Read every value below as a machine-learned estimate of what the stated method would give, not as a calculation or measurement. Some random noise has been added.

Going by estimated HSE06, the binding energy (positive if they attract) (between neutral defects) for a complex of a substitutional boron atom and a substitutional barium atom (BSi–BaSi) in Si should be 1.3 eV.
We consider the $\mathrm{Cd_{Si}}$–$\mathrm{Y_{Si}}$ complex in Si-I, for which the estimated HSE06 binding energy (positive if they attract) (between neutral defects) is about 1.7 eV.
Evaluating the sequential binding energy (energy with which the preformed neutral cluster holds one further neutral interstitial) for silicon-I containing interstitial C attached to the vacancy-dopant cluster Mg4V with estimated HSE06 gives 2.4 eV.
With exchange and correlation described by estimated HSE06, the pairing energy (energy cost of separating the pair) for neutral defects for the copper interstitial adjacent to yttrium on a lattice site (Cu_i–Y_Si) in diamond cubic Si is about 2.2 eV.
[estimated HSE06] The pairing energy for neutral defects (energy cost of separating the pair) for a La atom occupying a Si lattice site paired with an interstitial F atom in zincblende Si0.5Ge0.5 (long-range-ordered alloy) is about 1.41 eV.
Our estimated HSE06 estimate of the stepwise interstitial binding energy for vanadium at an interstitial site trapped by a complex of one vacancy and two Zn on adjoining lattice sites in diamond cubic Si (Fd-3m, no. 227) (remark: all defects neutral) is 2.5 eV.
Within estimated HSE06, the association energy for neutral pair from neutral constituents (> 0 is attractive) for a substitutional Cr impurity at the Ge site complexed with interstitial Cu in zinc-blende Si₀.₅Ge₀.₅ (F4̄3m, an ordered alloy) comes to about 2.6 eV.
If you need the E_b (positive = bound) for neutral pair from neutral constituents for a Pd interstitial next to substitutional Fe in elemental silicon, estimated HSE06 gives 1.6 eV.
We consider the Pd–Cu complex (Pd_Ge–Cu_i) in zinc-blende Si0.5Ge0.5 (alloy in an ordered configuration), for which the estimated HSE06 E_bind for neutral pair from neutral constituents (positive means attraction) is 1.9 eV.
With the estimated HSE06 functional, the pair binding energy for neutral pair from neutral constituents (energy released on pairing) for P on Si's site next to vanadium on Si's site in zinc-blende SiGe (F-43m, an ordered alloy) works out to 0.8 eV.
According to estimated HSE06, the total neutral-cluster binding energy for the vacancy-centred S3SeV cluster in diamond cubic Si (Fd-3m) equals about 11.21 eV.
